ML-r2SCAN with HSE06 band edges predicts that Nb_{Ti} in TiSiO4 (F-43m) (remark: further charges may be stable) has a (+/0) charge transition level above the VBM of 4.38 eV.
ML-r2SCAN+rVV10 with HSE06 band edges predicts that As_{In} in ordered In0.5Ga0.5As (R3m) (remark: further charges may be stable) has a (+/0) charge transition level above the VBM of 0.46 eV.
ML-DD-RSH-CAM predicts that B on Zn's site in ZnVO3F (P-1) (remark: further charges may be stable) has a (+/0) charge transition level above the VBM of 3.25 eV.
ML-r2SCAN with HSE06 band edges gives Br_{O} in BaSnO3 (Pm-3m) (remark: further charges may be stable) a (+/0) charge transition level above the VBM of 2.53 eV.
ML-r2SCAN+rVV10 with HSE06 band edges predicts that Pr_{K} in K7Sr4Pr7Se15S3 (C2/m) (remark: further charges may be stable; 4f levels left out) has a (+/0) charge transition level above the VBM of 2.61 eV.
ML-DD-RSH-CAM gives Te_{Zn} in ordered Cd0.5Zn0.5Te (Cm) (remark: further charges may be stable) a (+/0) charge transition level above the VBM of 0.56 eV.
ML-r2SCAN+rVV10 with HSE06 band edges predicts that Se_{Sc} in ZnSc2Se4 (P63mc) (remark: further charges may be stable) has a (+/0) charge transition level above the VBM of 0.59 eV.
ML-DD-RSH-CAM predicts that Si on P's site in CdSbP (C2) (remark: further charges may be stable) has a (+/0) charge transition level above the VBM of 0.06 eV.
ML-HSE gives La_{Ca} in CaAu2O4 (I41/a) (remark: further charges may be stable) a (+/0) charge transition level above the VBM of 2.91 eV.
ML-r²SCAN gives F on O's site in LiSrBiMoO6 (Pna21) (remark: further charges may be stable) a (+/0) charge transition level above the VBM of 3.18 eV.
ML-r2SCAN+rVV10 with HSE06 band edges gives Ba_{K} in BaK2S2 (I41/amd) (remark: further charges may be stable) a (+/0) charge transition level above the VBM of 3.33 eV.
ML-r2SCAN with HSE06 band edges gives Cr_{Al} in ZnAl2O4 (Fd-3m) (remark: further charges may be stable) a (+/0) charge transition level above the VBM of 1.90 eV.
ML-r2SCAN with HSE06 band edges gives V_{O} in CsTlZnB2O5 (P21/c) (remark: further charges may be stable) a (+/0) charge transition level above the VBM of 2.27 eV.
ML-DD-RSH-CAM gives Si_{Al} in BaSr2AlO4F (I4/mcm) (remark: further charges may be stable) a (+/0) charge transition level above the VBM of 6.95 eV.
ML-r2SCAN+rVV10 with HSE06 band edges gives Si_{S} in Nd6Si4S17 (P-1) (remark: further charges may be stable; 4f levels left out) a (+/0) charge transition level above the VBM of 1.67 eV.
ML-r2SCAN+rVV10 with HSE06 band edges predicts that Sc_{Cd} in ordered Hg0.5Cd0.5Te (P-4m2) (remark: further charges may be stable) has a (+/0) charge transition level above the VBM of 0.71 eV.